monoclinic Be2Sr3P3H (C2/m), (001) face; ML-r2SCAN; valence band maximum below the vacuum level 3.13 eV
orthorhombic Mg2AsN3 (Cmc21), (100) face; ML-r2SCAN; valence band maximum below the vacuum level 4.55 eV